ML estimates for materials that may not exist (not first-principles results):

Calculations on amorphous 61.1SiO2-19.8P2O5-19.2ZrO2 (mol%) with ML-r2SCAN+rVV10 (remark: a learned potential made the glass) yield a ΔE_form of -2.9 eV/atom.
Calculations on the GaN–a-Dy0.8Si0.2O1.37N0.15 interface with ML-r2SCAN with hybrid band edges (remark: a learned potential made the glass; this method failed a lab check; 4f levels left out) yield an electron injection barrier of 1.8 eV.
Calculations on Nb6MoRu intermetallic in I4/mmm with ML-r2SCAN yield a predicted electronic band gap of 0.0 eV.
Calculations on Li2HfAg4F15 in Cc with ML-r2SCAN+U yield a CBM effective mass of 13 m_0.
Calculations on Cr3O(PO4)3 in P21/m with ML-HSE06 yield a predicted electronic band gap of 0.1 eV.
Calculations on Ti(0001) on a ZrO2(001) (baddeleyite type) substrate with ML-r2SCAN+rVV10 with HSE06 band edges yield a Schottky barrier Φn of 0.8 eV.
Calculations on the (011) facet of YAgZrS4 (yttrium silver zirconium sulfide) in Imma (from the bulk band edges) with ML-HSE06 yield an E_vac − E_VBM of 4.7 eV.
With ML-r2SCAN with HSE06's shift, we obtain for amorphous 74Al2O3-26Na2O (mol%) (remark: a learned potential made the glass; this method failed a lab check) a predicted Tauc gap of 5.2 eV.